Surrogate-model predictions

[ML-r2SCAN+rVV10] MgTe(101̄0) [P6₃mc]/BaTe₂(100) [I4/mcm] stack: separation work = 0.86 J m⁻²
[ML-r2SCAN+rVV10] MoGe₂(100) [Pnma]/NiTiO₃(0001) [R3̄] stack (remark: this method failed a lab check: work of separation): separation work = 1.21 J m⁻²